Within ML-r2SCAN meta-GGA, TaHfMo2 [Fm-3m] is found to have an rms electron group velocity at EF of 6.03 ×10⁵ m/s.
Within ML-r2SCAN meta-GGA, BZrAu2Zn2 [P-3m1] is found to have an rms electron group velocity at EF of 5.98 ×10⁵ m/s.